Estimates for ideal, clean interfaces

[surrogate r²SCAN+rVV10] CaZn2P2 (0001) on PbF2 (111): work of separation = 0.96 J/m²
[surrogate r²SCAN+rVV10] BaPdS2 (010) on SrMoO4 (101): work of separation = 0.89 J/m²
[surrogate r²SCAN+rVV10] MoP (10-10) on Rb2PtS2 (001) (remark: this method failed a lab check: work of separation): work of separation = 0.62 J/m²
[surrogate r²SCAN+rVV10] P4/nmm BiOCl(001) on Amm2 BaTiO3(100): work of separation = 0.59 J/m²